AlGa3Sb4 (P-43m), Al migration by the interstitial mechanism, charge: 3, path: the easiest; ML-r2SCAN+rVV10 on a learned potential's paths; activation energy for migration: 0.73 eV
Fr3Y2AcSe6 (C2/m); ML-r2SCAN+rVV10; predicted Eg: 2.36 eV
Y₂Hf₃Sc₂GaB₁₆ (Pca2₁); ML-r²SCAN; heat of formation: -0.83 eV atom⁻¹
MoSi₂ (110)/single-layer BiOI junction; ML-r2SCAN+rVV10 with HSE06 band edges (remark: this method failed a lab check); electron Schottky barrier: -0.61 eV
half-Heusler NdPdBi (110)/rhombohedral MoS₂ (0001) interface; ML-r2SCAN+rVV10 (remark: this method failed a lab check); ideal work of separation: 0.74 J/m²
(001) BaYGaS₄ surface (P2₁/m), from the bulk band edges; ML-r2SCAN+rVV10; ionization potential: 3.24 eV
Ti₂₉N₃₁ (P-1); ML-r²SCAN; bulk modulus K: 281 GPa
orthorhombic ScGe₂ (021)/bcc Ra (100) interface; ML-r2SCAN+rVV10 (remark: this method failed a lab check); ideal work of separation: 1.47 J/m²